Predictions of a model fitted to DFT for real and hypothetical materials (not calculations)

Calculations on trigonal Ag3 Hf1 Y2 [#164] with ML-r2SCAN meta-GGA yield a v_F,rms of 3.74 ×10⁵ m/s.